Estimates for ideal, clean interfaces

## La2BiO2(103) (I4/mmm)/CsN3(112) (I4/mcm)
surrogate r2SCAN+rVV10 results
remark: this method failed a lab check: work of separation
work of separation (WoS): 0.75 J/m^2

## NbRh3(110) (Pm-3m)/CsPbF3(110) (Pm-3m)
surrogate r2SCAN+rVV10 results
remark: this method failed a lab check: work of separation
work of separation (WoS): 1.58 J/m^2

## Pbam Ru5Si3(010) on Fm-3m BaO(100)
surrogate r2SCAN+rVV10 results
remark: this method failed a lab check: work of separation
work of separation (WoS): 1.57 J/m^2

## ThNi2(10-10) (P6/mmm)/TiSi2(010) (Fddd)
surrogate r2SCAN+rVV10 results
work of separation (WoS): 4.73 J/m^2

## Cmcm VB(001) on P63/mmc Ti2GaN(0001)
surrogate r2SCAN+rVV10 results
work of separation (WoS): 5.09 J/m^2

## Fm-3m TiN(100) on Cmcm TaB(001)
surrogate r2SCAN+rVV10 results
work of separation (WoS): 3.22 J/m^2

## Fe3O4(100) (Fd-3m)/ZnAl2O4(100) (Fd-3m)
surrogate r2SCAN+rVV10 results
remark: this method failed a lab check: work of separation
work of separation (WoS): 2.34 J/m^2

## YPt3(100) (Pm-3m)/VNi3(001) (I4/mmm)
surrogate r2SCAN+rVV10 results
work of separation (WoS): 5.52 J/m^2

## Bi2Al4O9(100) (Pbam)/BaTiO3(11-20) (R3m)
surrogate r2SCAN+rVV10 results
work of separation (WoS): 1.07 J/m^2

## Sr(10-11) (P6_3/mmc)/RbNdSe2(10-11) (R-3m)
surrogate r2SCAN+rVV10 results
remark: this method failed a lab check: work of separation
work of separation (WoS): 0.74 J/m^2

## Mg(0001) (P6_3/mmc)/TiTe2(0001) (P-3m1)
surrogate r2SCAN+rVV10 results
work of separation (WoS): 0.73 J/m^2

## NiGe(001) (Pnma)/LaGa2(10-12) (P6/mmm)
surrogate r2SCAN+rVV10 results
work of separation (WoS): 2.2 J/m^2